Output of a DFT surrogate for real and hypothetical materials:

Calculations on P41212 SiO2(001) on Fd-3m MgAl2O4(100) with ML-r²SCAN+rVV10 with HSE06 band edges yield a VBM of SiO$_{2}$ relative to MgAl$_{2}$O$_{4}$ of -0.6 eV.

With ML-r²SCAN+rVV10 with HSE06 band edges, we obtain for P4/nmm CaHI(001) on F-43m InSb(110) a VBM of CaHI relative to InSb of -2.2 eV.